Estimated by a model fitted to DFT

P213 CoSi(100) on Imm2 Cu2GeTe3(010) by ML-predicted r2SCAN+rVV10 -> work of separation W_sep 1.3 J m⁻²
P6₃/mmc BaNiO₃(10-10)/Cmcm MgTi₂O₅(001) stack by ML-predicted r2SCAN+rVV10 -> work of separation W_sep 0.9 J m⁻²
P6/mmm YGa₂(0001)/Pnma BaCu₂Se₂(100) stack by ML-predicted r2SCAN+rVV10 (remark: this method failed a lab check: work of separation) -> work of separation W_sep 2.7 J m⁻²
R-3m SrSn₂As₂(0001)/P4₂/mnm MoO₂(101) stack by ML-predicted r2SCAN+rVV10 -> work of separation W_sep 0.9 J m⁻²
Cmcm Nb₂B₃(010)/P6₃mc CdBr₂(0001) [4H polytype] stack by ML-predicted r2SCAN+rVV10 (remark: this method failed a lab check: work of separation) -> work of separation W_sep 0.8 J m⁻²
P4₂/mnm TaO₂(100)/Cmcm Y₃Ge₄(001) stack by ML-predicted r2SCAN+rVV10 -> work of separation W_sep 1.2 J m⁻²
Pnma Ir₂Si(001)/P6₃mc CdBr₂(0001) [4H polytype] stack by ML-predicted r2SCAN+rVV10 (remark: this method failed a lab check: work of separation) -> work of separation W_sep 0.4 J m⁻²
Pnma YF₃(010)/R-3c NdAlO₃(10-14) stack by ML-predicted r2SCAN+rVV10 -> work of separation W_sep 1.3 J m⁻²
Ta(110) on top of YVO₄(110) by ML-predicted r2SCAN+rVV10 (remark: this method failed a lab check: a work of adhesion's change between two substrates) -> work of separation W_sep 2.1 J m⁻²
P21/c PrCuS2(001) on P42/nmc ZrO2(101) by ML-predicted r2SCAN+rVV10 -> work of separation W_sep 0.9 J m⁻²
Pa-3 PdAs₂(100)/Fd-3m LaNi₂(100) stack by ML-predicted r2SCAN+rVV10 -> work of separation W_sep 2.6 J m⁻²
Fm-3m Ir(111)/P6₃/mmc Hf(10-11) stack by ML-predicted r2SCAN+rVV10 -> work of separation W_sep 5.9 J m⁻²